Properties predicted by machine learning for materials that may not exist (not first-principles results).

interface of β-Al₀.₅In₀.₂₅Ga₁.₂₅O₃ with β-Al₁.₂₅In₀.₅Ga₀.₂₅O₃, (001) orientation, at the in-plane lattice constant of β-Al₁.₅In₀.₂₅Ga₀.₂₅O₃ by an ML model of a dielectric-dependent hybrid with spin–orbit coupling (remark: this method failed a lab check) -> hole barrier from the first layer into the second 0.1 eV
interface of Ba₀.₅Ca₀.₅Zr₀.₅Hf₀.₅O₃ with KTaO₃, (001) orientation, at the in-plane lattice constant of LaScO₃ by an ML model of a dielectric-dependent hybrid with spin–orbit coupling (remark: this method failed a lab check) -> hole barrier from the first layer into the second -0.4 eV
La3Pd on amorphous HfO2 by ML-DFT (r2SCAN) (remark: a learned potential made the glass; this method failed a lab check) -> effective work function 3.3 eV
monoclinic ScNbO₄ (010)/tetragonal ZrO₂ (100) interface by ML-r2SCAN+rVV10 (remark: this method failed a lab check) -> work of separation 1.9 J/m²
amorphous Hf57Ga43 oxide by ML-r2SCAN+rVV10 (remark: a learned potential made the glass) -> density 7.8 g/cm³
Ta₂Ag₆TeS₇ (C2/c), point defect Agᵢ by ML-hybrid DFT (HSE06) (remark: further charges may be stable) -> transition level above valence band (+1/0) 1.7 eV
Nb4Al6Ag2Pd9Pt3 (Pnma) by ML-r2SCAN, quasi-harmonic to first order -> mean linear thermal expansion at 300 K by r2SCAN 10 10⁻⁶/K
Na₄Ag₂SbP (Amm2), (100) slab, from the bulk band edges by ML-hybrid DFT (HSE06) -> ionization potential 3.0 eV
C2/m NbAs2(001) on P63mc CdS(10-10) by ML-r2SCAN+rVV10 (remark: this method failed a lab check) -> work of separation 1.5 J/m²
Th₆Al₂P (P-3m1), (10-10) slab by ML-DFT (r2SCAN) -> work function 3.3 eV
solid solution of ruthenium in aluminum at a temperature of 700 K by ML-DFT (r2SCAN) -> free energy of segregation to grain boundaries -0.5 eV
HgBiO3 (P-1) by ML-r2SCAN+U and HSE06 -> electronic permittivity 5.9
CaCu₂Ge (P6₃/mmc), (0001) slab by ML-DFT (r2SCAN) -> work function 2.5 eV
CaLaYO₄ (Pnma) by ML-hybrid DFT (HSE06) -> estimated band gap 4.9 eV
crystalline W₃TaC₄ gate electrode on a-ZrO₂ by ML-DFT (r2SCAN) (remark: a learned potential made the glass; this method failed a lab check) -> effective work function 4.0 eV
InCuAgBS₄ (I-4) by ML-DFT (r2SCAN) -> static dielectric constant 10
Na₃Ca₂ZnCu₃As₄ (Ibam) by ML-DFT (r2SCAN) -> static dielectric constant 19
ThZr2B6 (Immm), (121) surface by ML-RPBE -> adsorption energy of OH by RPBE -1.7 eV
ScB3O6 (I-42d) by ML-hybrid DFT (HSE06) -> estimated band gap 6.0 eV
YNi₆Si₄ (P-6m2), (11-23) slab by ML-RPBE -> adsorption energy of N by RPBE -0.4 eV
Cr4Mn2Ga3C3 (C2/c) by ML-DFT (r2SCAN) -> formation energy -0.1 eV per atom
AgPaO₃ (R-3), silver vacancy migration, ion charge: 2, path: the easiest by ML-r2SCAN on a learned potential's paths -> migration barrier 0.5 eV
orthorhombic SrRuO₃ (010)/sulvanite-type Cu₃VSe₄ (100) interface by ML-r2SCAN+rVV10 (remark: this method failed a lab check) -> work of separation 1.3 J/m²
amorphous In32Zn28Ge25Na15 oxide by ML-r2SCAN+rVV10 (remark: a learned potential made the glass) -> Young's modulus 81 GPa
corundum-type Mg₄Nb₂O₉, point defect W_Nb by ML-DD-RSH-CAM (remark: further charges may be stable) -> transition level above valence band (0/-1) 5.5 eV
melt-quenched amorphous Al₂O₃-Y₂O₃-SiO₂ (34.7 mol% SiO₂ and 29.8 mol% Y₂O₃, balance Al₂O₃) by ML-hybrid DFT (HSE06) (remark: a learned potential made the glass) -> estimated gap with tail states 5.5 eV
cubic FeSi (110)/orthorhombic Bi₂TeO₅ (100) heterointerface by ML-r2SCAN+rVV10 with HSE06 band edges -> valence offset (film less substrate) 1.6 eV
amorphous Ge41S34Se25 by ML-r2SCAN+rVV10 (remark: a learned potential made the glass) -> Young's modulus 24 GPa
Ba4Pt2Zn (Cmcm), (100) surface by ML-DFT (r2SCAN) -> surface energy 0.4 J/m²
Sc₆AlGa₅Rh₄ (P-3m1), Rh–Sc antisite pair, charge: 0 by ML-DFT (r2SCAN) -> energy to exchange two nearby atoms 1.9 eV
PbWO₃ (P4mm), point defect C_O by ML-hybrid DFT (HSE06) (remark: further charges may be stable) -> transition level above valence band (+1/0) 0.3 eV
amorphous SiO2/HfO2 with an oxide layer of Rb, at 10.9×10¹⁴ cations/cm² by ML-DFT (r2SCAN) (remark: a learned potential made the glass; this method failed a lab check; the HfO2 is largely crystalline) -> threshold shift -2.19 V